Estimated by a model fitted to DFT

Task: estimate the ML-predicted r2SCAN+rVV10 result for P6222 NbGe2(0001) on P6/mmm YB2(10-11).
Answer: work of separation 2.63 J/m²

Task: estimate the ML-predicted r2SCAN+rVV10 result for Cr(110)/ilmenite-type ZnTiO3(0001) (remark: this method failed a lab check: a work of adhesion's change between two substrates).
Answer: work of separation 1.23 J/m²